Fm-3m MgSe(100)/Fd-3m Lu2Sn2O7(110); ML-r²SCAN+rVV10 with HSE06 band edges; valence offset (film less substrate) 2.23 eV
Pnma Sb2S3(100)/P-3m1 SrCd2As2(0001); ML-r²SCAN+rVV10 with HSE06 band edges; valence offset (film less substrate) -1.43 eV
R-3m Sr2NI(11-20)/P2/c GdTaO4(010), coincidence cell 2; ML-r²SCAN+rVV10 with HSE06 band edges (remark: 4f levels left out); valence offset (film less substrate) 3.68 eV
Fm-3m LiCl(100)/F-43m ZnS(111)A, coincidence cell 2; ML-r²SCAN+rVV10 with HSE06 band edges; valence offset (film less substrate) -2.33 eV
Pnma YF3(010) on P63/mmc WS2(0001); ML-r²SCAN+rVV10 with HSE06 band edges; valence offset (film less substrate) -5.32 eV
I4_1/amd ThCl4(001)/P6_3mc CdS(10-10); ML-r²SCAN+rVV10 with HSE06 band edges; valence offset (film less substrate) -1.60 eV
P4/nmm LaOCl(001)/F-43m AlAs(110); ML-r²SCAN+rVV10 with HSE06 band edges; valence offset (film less substrate) -2.72 eV
C2/m CuNbO3(110)/Fm-3m K2PdCl6(111); ML-r²SCAN+rVV10 with HSE06 band edges; valence offset (film less substrate) 0.92 eV
Ia-3 Lu2O3(110)/F-43m CdTe(110); ML-r²SCAN+rVV10 with HSE06 band edges; valence offset (film less substrate) -1.56 eV
Pnma BaCO3(001) on F-43m AlAs(110); ML-r²SCAN+rVV10 with HSE06 band edges; valence offset (film less substrate) -2.21 eV
Imma Zn2SnO4(100) [spinel (110)]/I4/mmm Ca4P2O(001); ML-r²SCAN+rVV10 with HSE06 band edges; valence offset (film less substrate) -2.40 eV
P6_3/mmc BN(0001)/R-3m CuAlO2(01-12); ML-r²SCAN+rVV10 with HSE06 band edges; valence offset (film less substrate) -0.99 eV
Pbcn MgTe2O5(010)/Pbcm PbO(100); ML-r²SCAN+rVV10 with HSE06 band edges; valence offset (film less substrate) -0.60 eV
F-43m GaAs(110)/Imma Zn2SnO4(101) [spinel (111)]; ML-r²SCAN+rVV10 with HSE06 band edges; valence offset (film less substrate) 2.06 eV
Fm-3m NaH(100) on I-42d CuGaS2(110); ML-r²SCAN+rVV10 with HSE06 band edges; valence offset (film less substrate) -1.26 eV
P4mm PbTiO3(100)/P6_3/mmc BN(0001); ML-r²SCAN+rVV10 with HSE06 band edges; valence offset (film less substrate) 0.76 eV
Pnma CaZrO3(001)/Pm-3m BaSnO3(100); ML-r²SCAN+rVV10 with HSE06 band edges; valence offset (film less substrate) 0.00 eV
R-3c RhF3(10-14) on I41/a CaZnF4(001); ML-r²SCAN+rVV10 with HSE06 band edges; valence offset (film less substrate) 2.52 eV
F-43m BeS(110) on P63/mmc InGaO3(0001); ML-r²SCAN+rVV10 with HSE06 band edges; valence offset (film less substrate) 1.98 eV
Pm-3m K3OI(100)/Pm-3m SrTiO3(100), coincidence cell 2; ML-r²SCAN+rVV10 with HSE06 band edges; valence offset (film less substrate) 0.41 eV
Pm-3m CsPbBr3(100)/P4/nmm SrTiN2(001); ML-r²SCAN+rVV10 with HSE06 band edges; valence offset (film less substrate) 0.41 eV
Pnma MoO3(100)/I-42d CuGaS2(110), coincidence cell 2; ML-r²SCAN+rVV10 with HSE06 band edges; valence offset (film less substrate) -2.37 eV
I4/mmm Li2CN2(101) on P2/c ScNbO4(010), fit 2; ML-r²SCAN+rVV10 with HSE06 band edges; valence offset (film less substrate) 1.82 eV
Fddd SrN6(001) on R-3c Al2O3(0001); ML-r²SCAN+rVV10 with HSE06 band edges; valence offset (film less substrate) 0.32 eV
I4/mmm Bi2O2Se(112) on P21/c Pb2O3(10-2); ML-r²SCAN+rVV10 with HSE06 band edges; valence offset (film less substrate) 0.97 eV
P4/nmm SrHCl(001) on Fm-3m LiF(100); ML-r²SCAN+rVV10 with HSE06 band edges; valence offset (film less substrate) 2.71 eV
P31c Ge3N4(10-10)/Fm-3m MgSe(100); ML-r²SCAN+rVV10 with HSE06 band edges; valence offset (film less substrate) -0.79 eV
P-6m2 InSe(0001)/P3_221 SiO2(10-10); ML-r²SCAN+rVV10 with HSE06 band edges; valence offset (film less substrate) 3.56 eV
C2/c Ba2ZnO3(010)/I-42d CuInSe2(110); ML-r²SCAN+rVV10 with HSE06 band edges; valence offset (film less substrate) -0.60 eV
P-1 HfZrO4(110) [baddeleyite (110)] on P21 HfZrO4(10-2) [ferroelectric hafnia (210)]; ML-r²SCAN+rVV10 with HSE06 band edges; valence offset (film less substrate) 0.04 eV
P3_121 GeO2(10-10)/I-42d CuAlS2(101); ML-r²SCAN+rVV10 with HSE06 band edges; valence offset (film less substrate) -3.16 eV
Pnma SnS(100)/Pmc2_1 ScAlN2(010) [wurtzite (10-10)]; ML-r²SCAN+rVV10 with HSE06 band edges; valence offset (film less substrate) 1.37 eV